Machine-learning estimates, not calculations

CuAu(101) bonded to PtSi(111) by ML-estimated r2SCAN+rVV10 (remark: this method has passed no lab check, and failed one on pairs that react) → work of separation 2.3 J/m²